These calculated values have been blurred a little, so none is exact.

Our approximate DFT (r2SCAN) estimate of the three-dimensional diffusion barrier (upper limit) for Be-vacancy-assisted migration of Be-site Ti in beryllium oxide (P63mc, No. 186, wurtzite, q=0) is 3.1 eV.
The approximate r2SCAN+rVV10 with HSE06 band edges data give the n-SBH for BiO2(001) with a NbB(010) overlayer (remark: this method failed a lab check: a barrier's change between two metals on one substrate) as about 0.2 eV.
Using approximate DFT (r2SCAN), we find that the three-dimensional diffusion barrier (upper limit) for migration of the vanadium interstitial in germanium dioxide (P42/mnm, No. 136, rutile, q=+3, unpaired electrons: 2) is about 1.53 eV.
Approximate PBE0 predicts the charge-state transition level (-2/0) referenced to the VBM for C on Si's site next to interstitial O in beta-Si3N4 (P63/m) (remark: C_Si–O_i(0) can rearrange into a lower defect; C_Si–O_i can rearrange into a lower defect) to be 3.60 eV.
